Estimated by a model fitted to DFT

Task: estimate the ML-estimated HSE06 result for C on Al's site next to Na on Al's site in alpha-Al2O3 in R-3c (remark: shallow levels aren't counted).
Answer: (3-/5-) charge transition level above the VBM 6.76 eV

Task: estimate the ML-HSE06 result for the phosphorus-calcium pair (P(O)–Ca(In)) in c-indium oxide (remark: shallow levels aren't counted).
Answer: (2+/0) charge transition level above the VBM 2.27 eV